Estimates, from a fitted model

compound | ML-estimated Debye temperature θ_D [kelvins]
Tb₃Sm₂TlGa₃Pd₃ | 221
AlSn | 268
ErS3 | 260
Na2Cr3Sb3 | 200
LuCdGe₄ | 259
La3B4Pt4 | 261
TmAu₄P₂ (P4₂/mnm) | 181
Nb₀.₈Zr₀.₂ | 237
BaCuSi₃ | 408
TiPbZr₂ | 211
MgGeRu2 | 416
MgAs₂F₁₂ | 251
Ba₀.₇₁Sr₀.₂₉Pb₃ | 129
NdRuSb | 255
NbSiTe (P6̄2m) | 270
BrFe₄As₁₂ | 394